Surrogate-model predictions

According to surrogate HSE06, W at the Zn position paired with Mg at the Zn position in Ga1 In1 O4 Zn1 [P2/m] (ordered alloy) has a pairing energy (isolated defects minus complex) for (Mg_{Zn}–W_{Zn})^{•••} from Mg_{Zn}^{×} + W_{Zn}^{•••} of -0.02 eV.
According to ML-predicted HSE06, La at the Be position paired with Cl at the O position in wurtzite BeO [P6_3mc] has a pairing energy (isolated defects minus complex) for EF at the CBM of 2.12 eV.
At the ML-estimated HSE06 level, Mn at the Ge position paired with F at the O position in tetragonal GeO2 shows a pairing energy (isolated defects minus complex) for (F_{O}–Mn_{Ge})^{•} from F_{O}^{•} + Mn_{Ge}^{×} of 0.18 eV.
At the ML-predicted HSE06 level, Mo at the Hf position paired with Lu at the Hf position in monoclinic HfO2 [P2_1/c] shows a pairing energy (isolated defects minus complex) for (Lu_{Hf}–Mo_{Hf})′ from Lu_{Hf}′ + Mo_{Hf}^{×} of 0.06 eV.
At the ML-HSE06 level, Nb at the Ga position paired with B at the Ga position in As1 Ga1 shows a pairing energy (isolated defects minus complex) for neutral defects of 0.07 eV.
At the estimated HSE06 level, Ta at the Sn position paired with Mg at the Sn position in rutile SnO2 shows a pairing energy (isolated defects minus complex) for (Mg_{Sn}–Ta_{Sn})^{•} from Mg_{Sn}^{×} + Ta_{Sn}^{•} of 0.52 eV.
According to ML-HSE06, Mo at the In position paired with La at the In position in bixbyite In2O3 [Ia-3] has a pairing energy (isolated defects minus complex) for neutral defects of 0.15 eV.
At the surrogate HSE06 level, F in an interstitial position paired with Al at the Cd position in Cd1 Te1 shows a pairing energy (isolated defects minus complex) for (Al_{Cd}–F_{i})^{×} from Al_{Cd}^{•} + F_{i}′ of 0.54 eV.